Estimates, from a fitted model

Each compound, then its ML-estimated a lattice parameter [nm]
Na3AsS3Se (P-42_1c): 0.716
NaBrMg5V2O10 (P-3): 0.829
AgNaBa4O8 (I4/mmm): 0.642
MnIrSe4 (I41md): 0.708
BaCo (Pm-3m): 0.4773
La0.4Nd0.6B6 (Pm-3m): 0.4623
Ti3Pt0.43Al0.57 (Pm-3n): 0.5877
Pb2Ga3EuO8 (Pn-3m): 0.918
InIrSm4 (F-43m): 1.269
MnBi12Se20 (I23): 0.653
Ce0.68Hf0.32C0.82 (Fm-3m): 0.745
CrCs3S3 (P2_13): 1.061
Tb(FeAs)2 (I4/mmm): 0.3924
VSi4Pt6 (P-6m2): 0.762
CrPIr (P-62m): 0.5920
K0.3Ti3.7Fe0.88O8 (I4/m): 0.855